Formula; Space group; Method; Highest thickness coupling coefficient k_t² [%]
MnFe₃Cr₈O₁₆; P4̄m2; ML-r²SCAN+U and HSE06; 0.0
LiGa₄AlTe₈; P4̄2m; ML-r²SCAN+rVV10 and r²SCAN; 0.1
GdCr₃(IrO₃)₄; R32; ML-r²SCAN+U and HSE06; 0.4
CuGaON; Pmc21; ML-r²SCAN; 3.5